Machine-learning estimates for possibly hypothetical materials

formula; space group; system; functional; remark; result
Lu2NiCoO6; P2_1/c; -; ML-r2SCAN+U and HSE06; -; ε(0) 17.2
glassy Ta2O5-ZnO-BaO-HfO2 (molar ratio 68.1:13.4:10.1:8.4); -; -; ML-DFT (r2SCAN); a learned potential made the glass; DC dielectric constant 18.7
amorphous Al68Ti32 oxide; -; -; ML-r2SCAN+rVV10; a learned potential made the glass; density ρ 3.46 g/cm3
SiP4PdPtRh3; P2_1/c; -; ML-DFT (r2SCAN); -; intraband plasma frequency 2.96 eV
Nb12Cr6C3N14; P1; -; ML-DFT (r2SCAN); -; G-modulus 179 GPa
NaMnPO4 (001) surface; P-1; from the bulk band edges; ML-hybrid DFT (HSE06); -; VBM depth below vacuum 6.26 eV
tetragonal TiAl(110) on tetragonal HfO2(001); -; -; ML-r2SCAN+rVV10 with HSE06 band edges; this method failed a lab check; n-SBH 1.47 eV
amorphous HfBeO3 on InGaAs2; -; -; ML-r2SCAN with hybrid band edges; "a learned potential made the glass; this method failed a lab check"; CBO (HfBeO3 relative to InGaAs2) 3.26 eV
NbCa3 (221) surface; Pm-3m; -; ML-RPBE; -; ΔE_N2* (RPBE) -2.01 eV
tetragonal NbP(101) on cubic LaP(100); -; -; ML-r2SCAN+rVV10 with HSE06 band edges; this method failed a lab check; n-SBH -0.38 eV
glassy HfO2–La2O3–PbO–Y2O3 (53.5 mol% HfO2, 24.2 mol% La2O3, 19.1 mol% PbO, 3.2 mol% Y2O3); -; -; ML-r2SCAN+rVV10; a learned potential made the glass; density ρ 7.81 g/cm3
TbOsGa3; Pm-3m; -; ML-DFT (r2SCAN); -; bulk modulus B 132 GPa
Ba in Ta at 550 K; -; -; ML-DFT (r2SCAN); -; free energy of grain boundary segregation -1.70 eV
V impurity in Ni at T = 500 K; -; -; ML-DFT (r2SCAN); -; free energy of grain boundary segregation -0.19 eV
Zr3C3BrN5; P4/nmm; -; ML-DFT (r2SCAN); -; enthalpy of formation -0.92 eV per atom
Si18H13N3; P6_3/m; -; ML-hybrid DFT (HSE06); -; predicted E_gap 2.39 eV